ML-r2SCAN+rVV10 gives the (011) facet of orthorhombic SrSi2O5 (Pccn) (from the bulk band edges) an ionization potential (IP) of 6.74 eV. ML-HSE06 gives the (011) facet of triclinic cadmium aluminum bromide CdAlBr4 (P-1) (from the bulk band edges) an ionization potential (IP) of 7.03 eV. ML-HSE06 predicts that the (11-20) surface of BaGaAsO (P63mc) (from the bulk band edges) has an ionization potential (IP) of 4.11 eV. ML-HSE06 predicts that the (1-32) facet of triclinic vanadium sulfide V3S5 (P1) (from the bulk band edges) has an ionization potential (IP) of 6.05 eV.